# Surrogate-model predictions for possibly hypothetical materials

We ran ML-r²SCAN on hexagonal F2 Pt1 Sn4 Zn3 (P6_3mc, #186) and found that its sunlight absorbed by an opaque piece is 38.6 %.